| compound | space group | system | method | remark | result |
|---|---|---|---|---|---|
| trigonal CaMg2As2 (10-11) on tetragonal magnesium fluoride (110) | - | - | ML-r²SCAN+rVV10 with HSE06 band edges | - | barrier height for holes going from CaMg2As2 to MgF2 6.88 eV |
| NbRh/4H-SiC (000-1) | - | - | ML-DFT (r2SCAN) | - | interface energy E_int 0.86 J m⁻² |
| Ca2LaPd | P-4m2, no. 115 | (001) facet | ML-DFT (r2SCAN) | - | electron work function 2.68 eV |
| cubic aluminum phosphide (110)/trigonal SrMg2As2 (10-11) | - | - | ML-r²SCAN+rVV10 | this method failed a lab check | work of separation W_sep 0.60 J m⁻² |
| molybdenum mononitride/3C-SiC (110) | - | - | ML-r²SCAN with HSE06 band edges | this method failed a lab check | ΦBn 0.40 eV |
| Fe5Ir2 | R-3m, no. 166 | (10-14) facet | ML-DFT (r2SCAN) | - | electron work function 4.23 eV |
| melt-quenched amorphous SiO2–Ta2O5–ZrO2–MgO (48.2 mol% SiO2, 17.6 mol% Ta2O5, 17.6 mol% ZrO2, 16.5 mol% MgO) | - | - | ML-r²SCAN+rVV10 | a learned potential made the glass | energy of formation ΔEf -3.07 eV per atom |
| La2Sn5/silicon (111), with Pt segregation | - | - | ML-r²SCAN with HSE06 band edges | this method failed a lab check | ΦBn 0.48 eV |
| Zr5Pd5Cu2Au8 | P2/c, no. 13 | (010) facet | an ML model of the study of adsorption in HSE06 (starting from r²SCAN's structures) | - | S adsorption energy (HSE06) -1.79 eV |
| ZrRu2/AlGaN2 (0001) | - | - | ML-r²SCAN with HSE06 band edges | this method failed a lab check | ΦBn 1.12 eV |
| a-Ni65Ti27Zn8 | - | - | ML-DFT (r2SCAN) | a learned potential made the glass | density ρ 7.67 g/cm^3 |
| SrH2 | P63/mmc, no. 194 | - | ML-DFT (r2SCAN) | - | estimated band gap 1.86 eV |
| Ba3Cu9Mo5O16 | R3m, no. 160 | - | ML-DFT-PBEsol | - | ΔHf -1.55 eV per atom |
| Ni3Ga2Ge | P-62m, no. 189 | (10-10) facet | ML-DFT (r2SCAN) | - | surface energy per unit area 1.55 J m⁻² |
| Ti2WGa2 | P4/mbm | - | ML-DFT (r2SCAN) | - | bulk elastic modulus 161 GPa |
| Sr3LaY4Cu4Sn4 | F-43m, no. 216 | - | ML-DFT (r2SCAN) | - | bulk elastic modulus 55 GPa |
| CsSrBi | Pmmm | (111) surface | ML-DFT (r2SCAN) | - | ionization potential (IP) 2.49 eV |
| BaMgF4 | Cmc21, no. 36 | Li(Mg) center, Δμ at the growth limit of lowest defect ΔHf | ML-r²SCAN with HSE06 band edges | further charges may be stable | formation energy for EF in the middle of the band gap -1.52 eV |
| amorphous Hf70Si17Zr13 oxide | - | - | ML-r²SCAN+rVV10 | a learned potential made the glass | density ρ 7.75 g/cm^3 |
| Zr2GaP | Cmcm, no. 63 | - | ML-DFT (r2SCAN) | - | ΔHf -1.14 eV per atom |
| cubic ScB12 | - | - | ML-DFT (r2SCAN) | - | αV/3 at 300 K 4.7 ×10⁻⁶ K⁻¹ |
| FeP | Pnma, no. 62 | (101) facet | ML-RPBE | - | adsorption energy of atomic oxygen at the GGA-RPBE level 0.19 eV |
| calcium zirconate (001) (orthorhombic perovskite type) covered by iron (110) | - | - | ML-r²SCAN+rVV10 with HSE06 band edges | - | ΦBn 1.44 eV |
| orthorhombic YGe3 (010)/cubic cobalt aluminate (100) | - | - | ML-r²SCAN+rVV10 | this method failed a lab check | work of separation W_sep 2.91 J m⁻² |
| Sn(CO3)2 | P21/c, no. 14 | T = 300 K | ML-DFT (r2SCAN) | - | monoisotopic lattice thermal conductivity 3.7 W m-1 K-1 |
| Sn3Be on amorphous HfSiO4 | - | - | ML-DFT (r2SCAN) | a learned potential made the glass | unrelaxed work of adhesion 0.61 J m⁻² |
| junction between SrZrxHf1−xO3 (x = 0.5) and LaGaxY1−xO3 (x = 0.5), pseudomorphic on Ba0.5Sr0.5Hf0.25Sn0.75O3(001) | - | - | an ML model of a dielectric-dependent hybrid with spin–orbit coupling | this method failed a lab check | barrier height for electrons going from SrZr0.5Hf0.5O3 to LaGa0.5Y0.5O3 0.98 eV |
| Ge30H24Br10O2 | P-1, no. 2 | - | ML-hybrid DFT (HSE06) | - | estimated band gap 1.61 eV |
| AlVO4 | Cmmm, no. 65 | - | ML-DFT (r2SCAN) | - | modulus of rigidity (G) 136 GPa |
| Li12PdCe5Se24 | P1, no. 1 | - | ML-hybrid DFT (HSE06) | - | estimated band gap 0.83 eV |
| Ti3Sn20N6 | Fm-3m, no. 225 | - | ML-DFT (r2SCAN) | - | bulk elastic modulus 63 GPa |
| Li2H2P2O7·6H2O | C2/c | - | ML-hybrid DFT (HSE06) | - | estimated band gap 7.54 eV |